Machine-learning estimates, not calculations

Calculations on a F-on-O substitution paired with a Sn-on-Hf substitution in HfO2 [Pca21, #29] with ML-predicted HSE06 yield a pairing energy ((F(O)–Sn(Hf))′ formed from F(O)^• + Sn(Hf)′′, positive = bound) of 0.83 eV.
Calculations on a B-on-La substitution paired with a La monovacancy in hexagonal La2O3 [P-3m1, #164] with surrogate HSE06 yield a pairing energy ((B(La)–V(La))′ formed from B(La)^× + V(La)′, positive = bound) of 0.56 eV.